Predictions of a model fitted to DFT for possibly hypothetical materials:

compound & symmetry & system & method & remark & result \\
\hline
Al2TiI2Br6 & P1 & - & ML-r2SCAN+U+rVV10 & - & m_h* 15 m_0 \\
Y2O2S & P63/mmc & oxygen-site vacancy & ML-r2SCAN with HSE06 band edges & further charges may be stable & (+/0) charge transition level above the VBM 2.7 eV \\
cubic GaAs(110)/monoclinic Y2SiO5(20-1) & - & - & ML-r2SCAN+rVV10 with HSE06 band edges & - & VBM of the film relative to the substrate 3.4 eV \\
Na3IrHg2Sn3 & P-62m & - & ML-r2SCAN & - & E_f -0.2 eV per atom \\
amorphous Al42Y36Sc12Si10 oxide & - & - & an ML model of a learned potential & - & density 3.9 g/cc \\
Ti2V14H9Ir12Pd3 & Pmmm & - & ML-r2SCAN & - & K_0 247 GPa \\
Ti4TaN4(3 1 0) slab & I4/m & - & ML-r2SCAN+rVV10 & - & surface energy per unit area 2.1 J/m2 \\
amorphous 56.1SiO₂-20.1Ta₂O₅-16.5Y₂O₃-7.2Al₂O₃ (mol%) & - & - & ML-r2SCAN & a learned potential made the glass & form. energy -3.1 eV per atom \\
Pb4Eu3BiO14 & R-3m & - & ML-r2SCAN & - & effective mass of electrons 8 m_0 \\
CuAu(101) on top of LaGaO3(100) & - & - & ML-r2SCAN+rVV10 & this method failed a lab check & reversible work per unit area to separate the interface into two free surfaces 1.1 J/m2 \\
HfTi2N3(0 0 1) slab & Pnma & - & ML-r2SCAN & - & E_vac − E_F 2.4 eV \\
Ba3Si4Te & Pnma & Si on Te's site & ML-r2SCAN+rVV10 with HSE06 band edges & further charges may be stable & (+/0) charge transition level above the VBM 0.5 eV \\
Pm-3m KMgF3(110) on P42/mnm GeO2(100) & - & - & ML-r2SCAN+rVV10 with HSE06 band edges & - & VBM of the film relative to the substrate -2.4 eV \\
melt-quenched amorphous Si0.82Mg0.18O1.32N0.33 & - & - & an ML model of a learned potential & - & density 2.5 g/cc \\
hexagonal perovskite Ba5Ta4O15 & - & vanadium substituting for tantalum & ML-HSE06 & further charges may be stable & (0/-) charge transition level above the VBM 3.3 eV \\
Bi2Pd3O9 & P63/m & - & ML-DD-RSH-CAM with spin-orbit coupling & - & estimated energy band gap 2.3 eV \\
MgFeGe(2 1 1) slab & Pnnm & - & ML-r2SCAN & - & surface energy per unit area 1.2 J/m2 \\
Pb2ScSbO6 & R3 & Pb migration by the vacancy mechanism, charge: 2, path: the easiest & ML-r2SCAN on a learned potential's paths & - & diffusion barrier 2.5 eV \\
La5CaMg3 & P63/mcm & - & ML-r2SCAN & - & E_f -0.1 eV per atom \\
Ti2InGa & P4/mmm & (111) surface & ML-r2SCAN & - & r2SCAN-calculated oxygen adsorption energy ΔE_O -2.5 eV \\
melt-quenched amorphous ZrO2–SiO2 (80 mol% ZrO2, 20 mol% SiO2) & - & - & ML-r2SCAN & a learned potential made the glass & static k value 19 \\
K2Ac2Hf3O10 & I4/mmm & - & ML-r2SCAN0 & - & E_f -3.5 eV per atom \\
Sr2TaTiGeO8 & C2/m & - & ML-G0W0 with spin-orbit coupling & - & estimated energy band gap 2.0 eV \\
Y2MnCuC(1 1 2) slab & P4/mmm & - & ML-r2SCAN & - & E_vac − E_F 3.1 eV \\